In place of calculations or measurements, all entries below give a machine-learned model's estimate of what the named method would yield. Some random noise has been added.

For the minimum segregation energy (interface minus semiconductor interior, at the most favourable site) of the S_i defect in the interfacial region of Sc3In/Si(110) (remark: an idealized interface), estimated DFT-r2SCAN yields -4.67 eV.
For an interface between Be5Au (relaxed from COD 1510596) and Si(100) containing the Cl_i defect (remark: an idealized interface), the estimated DFT-r2SCAN energy of segregation (dopant at the optimal interface site minus dopant in the semiconductor) is -3.87 eV.
Note that the estimated DFT-r2SCAN segregation energy (energy change on moving the dopant from inside the semiconductor to its most stable interface site) for a single molybdenum interstitial at the interface between Hf3Ge2 and Ge(110) (remark: an idealized interface) is about -2.8 eV.
Note that the estimated DFT-r2SCAN interface segregation energy for a single cobalt interstitial at the buried interface of ZrOs-covered Si(100) (remark: an idealized interface) is -1.8 eV.
System: the Al_Si substitutional defect sitting between the BaGe film and the Si(111) surface (remark: an idealized interface); functional: estimated DFT-r2SCAN; segregation energy (negative when the best interface site is more stable than a site inside the semiconductor): -1.4 eV.
With the estimated DFT-r2SCAN functional, the interface segregation energy for substitutional phosphorus at an interface site in the BaGe6 (relaxed from COD 4341768)/Si(110) stack (remark: an idealized interface) works out to -0.9 eV.
The estimated DFT-r2SCAN data give the bulk-to-interface transfer energy (dopant energy at the best interface site minus that in the semiconductor) for fluorine at an interstitial site sitting between the Nb3Ge (A15) film and the Ge(111) surface (remark: an idealized interface) as -1.25 eV.
The value we adopt for the estimated DFT-r2SCAN interface segregation energy (referenced to the dopant inside the semiconductor, negative if the best interface site attracts it) of bismuth occupying one Si site where Tm meets SiGe(110) (remark: an idealized interface) is -1.5 eV.
Entry for the nickel interstitial at the junction of TiSi (FeB type) and SiGe(100) (remark: an idealized interface): estimated DFT-r2SCAN segregation energy (minimum dopant energy over interface sites minus its energy within the semiconductor) = -2.2 eV.
Result for Zr2Ag on Si(100) with carbon at an interstitial site at the interface (remark: an idealized interface), estimated DFT-r2SCAN level, segregation energy (best interface site versus semiconductor bulk, negative values favour pile-up): about -3.3 eV.
Turning to an interstitial aluminum atom at the buried interface of Hf (hcp)-covered Ge(110) (remark: an idealized interface), the estimated DFT-r2SCAN segregation energy (dopant energy at the best interface site minus that inside the semiconductor) amounts to -2.59 eV.
At the estimated DFT-r2SCAN level, the segregation energy for the sulfur interstitial at the plane of contact between Hf5Ge3 and Si(111) (remark: an idealized interface) is about -3.16 eV.
Applied to a single bismuth atom replacing Ge at the interface between GdSi and Ge(110) (remark: an idealized interface), estimated DFT-r2SCAN gives the dopant segregation energy (positive if the dopant prefers the semiconductor interior to every interface site) as -2.2 eV.
The estimated DFT-r2SCAN number for the dopant segregation energy (best interface site relative to the semiconductor interior, negative if the interface is preferred) of the oxygen interstitial placed at the a-La2O3-on-Ge(100) interface (remark: an idealized interface; a learned potential made the glass) is -0.64 eV.
Entry for an interstitial aluminum atom located at the Si(110)/TiAl2 (relaxed from COD 1528043) boundary (remark: an idealized interface): estimated DFT-r2SCAN dopant segregation energy (positive if the dopant prefers the semiconductor interior to every interface site) = -2.5 eV.
System: an interface between PtZn and SiGe(110) containing the Se_Si substitutional defect (remark: an idealized interface); functional: estimated DFT-r2SCAN; segregation energy (dopant energy at the best interface site minus that inside the semiconductor): -1.1 eV.
If you need the minimum segregation energy (interface minus semiconductor interior, at the most favourable site) for arsenic on a host lattice site at the Sb (arsenic type)/Si(100) interface (remark: an idealized interface), estimated DFT-r2SCAN gives -0.7 eV.
At the estimated DFT-r2SCAN level, the interfacial segregation energy for the manganese interstitial at the Ge(100) face beneath a layer of TiIr (remark: an idealized interface) is -2.3 eV.
